Machine-learning estimates, not calculations

Compound; Theory; Remark; Work of separation [J/m²]
Pm-3m TiRu(110) on P-4m2 InGaAs2(100) [zincblende (110)]; ML-estimated r²SCAN+rVV10; this method failed a lab check: work of separation; 2.7
cubic Co₂FeAl(110)/hexagonal Si₃N₄(10-10) interface; ML-estimated r²SCAN+rVV10; this method failed a lab check: work of separation; 2.7
cubic ScPtSb(100)/tetragonal Rb₂HgO₂(001) interface; ML-estimated r²SCAN+rVV10; -; 0.3
Pm-3m NdCd(111) on I4/mcm Mo5Si3(101); ML-estimated r²SCAN+rVV10; -; 3.1
cubic Rh(111)/orthorhombic Mo₂C(010) interface; ML-estimated r²SCAN+rVV10; -; 5.2
trigonal Ta₂C(0001)/hexagonal TaSi₂(10-10) interface; ML-estimated r²SCAN+rVV10; -; 4.4
cubic LuIr₂(100)/cubic Rb₂SnCl₆(100) interface; ML-estimated r²SCAN+rVV10; this method failed a lab check: work of separation; 0.6
cubic LaSe(100)/monoclinic Li₃TaO₄(001) interface; ML-estimated r²SCAN+rVV10; this method failed a lab check: work of separation; 1.1